Estimated by a model fitted to DFT

monoclinic HfO2 (P21/c), Y on Hf's site next to interstitial N
functional: ML-estimated DFT-HSE06
E_bind for Fermi level in the middle of the gap (isolated defects minus complex): -0.03 eV

4H-silicon carbide, interstitial Be complexed with an Al-for-C substitution
functional: surrogate DFT-HSE06
E_bind for Al_C^0 + Be_i^2+ -> (Al_C-Be_i)^2+ (isolated defects minus complex): 1.09 eV